Estimates for ideal, clean interfaces

Task: estimate the estimated r2SCAN+rVV10 result for Pnma PtSi(100) on Fm-3m TaC(100).
Answer: ideal work of separation 2.4 J/m^2

Task: estimate the estimated r2SCAN+rVV10 result for YSi2 (10-10) [P6/mmm] on AgCu2PS4 (010) [Pmn2_1] (remark: this method failed a lab check: work of separation).
Answer: ideal work of separation 0.7 J/m^2

Q: What does estimated r2SCAN+rVV10 give for Cu3Al (100) [Pmmn] on MoSe2 (0001) [P6_3/mmc] (remark: this method failed a lab check: work of separation)?
A: The ideal work of separation is 0.6 J/m^2.

Q: What does estimated r2SCAN+rVV10 give for SrAgP (0001) [P6_3/mmc] on Bi2O2Se (101) [I4/mmm]?
A: The ideal work of separation is 1 J/m^2.

Q: What does estimated r2SCAN+rVV10 give for Fm-3m Be2C(111) on I-42m Cu2ZnGeSe4(103)?
A: The ideal work of separation is 0.6 J/m^2.

Q: What does estimated r2SCAN+rVV10 give for Ta2GaC (0001) [P6_3/mmc] on RbSmO2 (10-11) [R-3m] (remark: this method failed a lab check: work of separation)?
A: The ideal work of separation is 0.7 J/m^2.

Task: estimate the estimated r2SCAN+rVV10 result for Ir (111) [Fm-3m] on ScB2 (0001) [P6/mmm].
Answer: ideal work of separation 5.4 J/m^2

Q: What does estimated r2SCAN+rVV10 give for Zr5Te6 (10-10) [P-3m1] on Mo2C (101) [Pbcn]?
A: The ideal work of separation is 2.7 J/m^2.

Q: What does estimated r2SCAN+rVV10 give for WC (10-10) [P-6m2] on CoGe2 (110) [Cmce]?
A: The ideal work of separation is 3.7 J/m^2.

Q: What does estimated r2SCAN+rVV10 give for Cu (100) [Fm-3m] on Ag3PSe4 (010) [Pmn2_1] (remark: this method failed a lab check: work of separation)?
A: The ideal work of separation is 1.4 J/m^2.

Q: What does estimated r2SCAN+rVV10 give for Cu (100) [Fm-3m] on GdGaO3 (100) [Pnma] (remark: this method failed a lab check: work of separation)?
A: The ideal work of separation is 1.4 J/m^2.

Task: estimate the estimated r2SCAN+rVV10 result for Pnma Ni2Ge(100) on I4/mmm Mn2Au(001).
Answer: ideal work of separation 3.2 J/m^2